Estimates from a network trained on simulations for materials that may not exist (not calculations):

ML-r2SCAN+rVV10 predicts that amorphous silicon calcium boron oxynitride (Si<sub>0.57</sub>Ca<sub>0.37</sub>B<sub>0.06</sub>O<sub>0.817</sub>N<sub>0.522</sub>) (remark: a learned potential made the glass) has a density (d) of 2.8 g/cc.

ML-r²SCAN gives Mo3 O18 Pb1 Sr8 (P1, #1) a heat of formation of -2.7 eV atom⁻¹.